Estimates for ideal, clean interfaces

Formula, Functional, Remark, W_sep [J m⁻²]
R-3 Mo3Te4(01-12) on P63/mcm Nb5N6(10-12), ML-predicted r2SCAN+rVV10, -, 1.08
Na2HgO2(001) (I4/mmm)/PtAs2(110) (Pa-3) junction, ML-predicted r2SCAN+rVV10, -, 0.45
Co2MnGa(110) (Fm-3m)/YPt2(110) (Fd-3m) junction, ML-predicted r2SCAN+rVV10, -, 3.52
LaCu2(10-11) (P6/mmm)/Na(111) (Im-3m) junction, ML-predicted r2SCAN+rVV10, -, 0.93
P3121 AlPO4(10-10) on Cmc21 Si2N2O(110), ML-predicted r2SCAN+rVV10, -, 1.61
MgBr2(0001) (P-3m1)/MgPSe3(0001) (R-3) junction, ML-predicted r2SCAN+rVV10, -, 0.23
TaN(11-20) (P-62m)/Ag2F(01-11) (P-3m1) junction, ML-predicted r2SCAN+rVV10, -, 1.23
MgAu(100) (Pm-3m)/MoB2(01-12) (R-3m) junction, ML-predicted r2SCAN+rVV10, -, 2.59
Rh(100) (Fm-3m)/Zr(0001) (P63/mmc) junction, ML-predicted r2SCAN+rVV10, -, 6.25
Sn(100) (I41/amd)/SrTe(100) (Fm-3m) junction, ML-predicted r2SCAN+rVV10, this method failed a lab check: work of separation, 0.48
Zr5Al3C(0001) (P63/mcm)/PtTe2(0001) (P-3m1) junction, ML-predicted r2SCAN+rVV10, -, 2.04
YOF(0001) (R-3m)/CaHBr(001) (P4/nmm) junction, ML-predicted r2SCAN+rVV10, -, 0.21
SrNb4O6(001) (P4/mmm)/ScAuSn(100) (F-43m) junction, ML-predicted r2SCAN+rVV10, this method failed a lab check: work of separation, 1.17
YGe(111) (Cmcm)/AuSn(10-10) (P63/mmc) junction, ML-predicted r2SCAN+rVV10, -, 1.58
W(100) (Im-3m)/CoSi(100) (P213) junction, ML-predicted r2SCAN+rVV10, -, 5.19
TiC(100) (Fm-3m)/Mo3Ge(100) (Pm-3n) junction, ML-predicted r2SCAN+rVV10, -, 3.08